Estimated by a model fitted to DFT

ML-estimated HSE run on hafnium(IV) oxide (HfO2) (Pca21), H interstitial neighboring the C interstitial (H_i–C_i) (remark: shallow levels aren't counted) finished: (-3/-1) transition level above the valence band = 4.57 eV